Surrogate-model predictions

With ML-predicted r2SCAN+rVV10, we obtain for a film of Ta(110) [Im$\bar{3}$m] on FeAl$_6$(111) [Cmcm] a work of interfacial separation of 3.82 J m-2.

Calculations on a film of NbSe$_2$(0001) [P6$_3$/mmc] on CaGeN$_2$(110) [I$\bar{4}$2d] with ML-predicted r2SCAN+rVV10 (remark: this method failed a lab check: work of separation) yield a work of interfacial separation of 0.52 J m-2.

Calculations on Pm-3m VTc(111) on F-43m ZnS(111)A with ML-predicted r2SCAN+rVV10 (remark: this method failed a lab check: work of separation) yield a work of interfacial separation of 2.52 J m-2.

Calculations on a film of Ba$_2$ZnBi$_2$(010) [Ibam] on Ag$_2$BaSnS$_4$(001) [I222] with ML-predicted r2SCAN+rVV10 yield a work of interfacial separation of 0.71 J m-2.

With ML-predicted r2SCAN+rVV10, we obtain for a film of BaTe$_2$(112) [I4/mcm] on AlInP$_2$(112) [P$\bar{4}$m2] [zincblende (110)] a work of interfacial separation of 0.74 J m-2.

Calculations on a film of Bi$_3$Se$_4$(0001) [R$\bar{3}$m] on Ba$_3$As$_2$O$_8$(0001) [R$\bar{3}$m] with ML-predicted r2SCAN+rVV10 (remark: this method failed a lab check: work of separation) yield a work of interfacial separation of 0.21 J m-2.

With ML-predicted r2SCAN+rVV10, we obtain for a film of Cu(110) [Fm$\bar{3}$m] on BaZnF$_4$(010) [Cmc2$_1$] (remark: this method failed a lab check: work of separation) a work of interfacial separation of 0.51 J m-2.

With ML-predicted r2SCAN+rVV10, we obtain for a film of Ir(100) [Fm$\bar{3}$m] on Rb$_3$AuO(100) [Pm$\bar{3}$m] (remark: this method failed a lab check: work of separation) a work of interfacial separation of 1.41 J m-2.

Calculations on a film of La(100) [Fm$\bar{3}$m] on ErMg(100) [Pm$\bar{3}$m] with ML-predicted r2SCAN+rVV10 yield a work of interfacial separation of 2.04 J m-2.

With ML-predicted r2SCAN+rVV10, we obtain for a film of Th(100) [Fm$\bar{3}$m] on LaMg(110) [Pm$\bar{3}$m] a work of interfacial separation of 1.76 J m-2.

With ML-predicted r2SCAN+rVV10, we obtain for a film of Cu(111) [Fm$\bar{3}$m] on HoS(100) [Fm$\bar{3}$m] a work of interfacial separation of 1.71 J m-2.

Calculations on Tl2PtCl6(110) on top of NaH(100) with ML-predicted r2SCAN+rVV10 yield a work of interfacial separation of 0.29 J m-2.